Estimates for ideal, clean interfaces

## P63/mmc K3P(10-10) with a P63/mmc Ti3Al(0001) overlayer
estimated r²SCAN+rVV10 results
remark: this method failed a lab check: work of separation
work of separation: 0.79 J m⁻²

## Ama2 Sr2SnS4(100) with a P42/mnm RuIn3(101) overlayer
estimated r²SCAN+rVV10 results
work of separation: 0.94 J m⁻²

## Pm-3m LaMg(110) with an I4/mcm V5Si3(110) overlayer
estimated r²SCAN+rVV10 results
work of separation: 2.84 J m⁻²

## I4/m Ga2Te5(100) on Pnma PbBr2(001)
estimated r²SCAN+rVV10 results
work of separation: 0.23 J m⁻²